Estimates, from a fitted model

# ML-estimated fundamental gap [electronvolts]; ML-estimated bulk modulus B [GPa]; ML-estimated optical dielectric constant; ML-estimated thermal conductivity κ [W m⁻¹ K⁻¹]
K2Mg3(SnO4)2 is 4.3 88 2.95 3.77
Cu2Zn0.3Cd0.7SnS4 is 1.4 67 7.4 2.92
BaLi2GeTe4 is 1.2 25.7 6.6 1.13
GaS0.7Se0.3 is 2.4 33.4 6.7 8.0
InSnBr5 (indium tin bromide) is 3.0 15.6 4.70 0.456
Nd6MnNiO12 (neodymium manganese nickel oxide) is 2.0 155 4.78 1.81
Tl0.8In0.7Sn0.3Se2 (thallium indium tin selenide) is 1.7 23.6 7.7 0.431
Lu3CuS5 is 2.3 77 6.2 2.19
Ge2Ru (space group C2/c, no. 15) is 0.40 170 25.1 6.6
Li4Al4Si19 is 0.79 78 14.7 9.0
Cr7Cu3O19 is 1.0 78 7.2 4.31
Cs2LaCl5 (cesium lanthanum chloride) is 7.0 17.3 2.76 0.69
In0.4Al1.6S3 (indium aluminum sulfide) is 3.4 40.6 4.86 1.27
LaSe0.3O1.7 is 3.4 108 4.39 2.03
Ca3Ge2B6Se14 is 2.2 40.8 6.7 1.69
MnCd2S4 (manganese cadmium sulfide) is 1.8 55 6.8 1.40
MgPd2Se3 (magnesium palladium selenide) is 0.9 71 12.3 1.89
Ba7LiInGe3S15 is 3.0 40.9 4.89 0.88
BaBiSO is 1.4 45.1 7.3 1.24
KCeS3 (potassium cerium sulfide) is 2.2 38.9 5.1 1.65
InBi2Se4Cl is 1.1 39.3 11.5 0.55
Rb2NaBiCl6 (rubidium sodium bismuth chloride) is 3.2 19.5 3.09 0.51
Ga2Co3Si3O12 is 3.7 179 3.38 3.96
Gd0.91Eu0.09VO4 (gadolinium europium vanadium oxide) is 3.7 123 4.02 7.1
Na2Sr0.003Ca0.001SO4 is 7.3 43.3 2.20 2.18
SeO1.9As0.1 is 3.6 34.1 3.89 2.12
In0.29Ga0.71P (indium gallium phosphide) is 2.2 82 9.1 17.7
Cs2WO1.59Cl4.41 is 2.4 12.2 2.93 0.55
Cu1.72Zn1.16Si0.99S3.5O0.5 (space group I-4) is 2.8 90 5.7 1.37
Tl0.95Rb0.05CrS2 is 0.9 59 10.0 1.36
Ba2LiCu3S5 (barium lithium copper sulfide) is 0.56 56 6.9 0.79
Ga2SSe2 is 2.5 44.0 6.1 1.93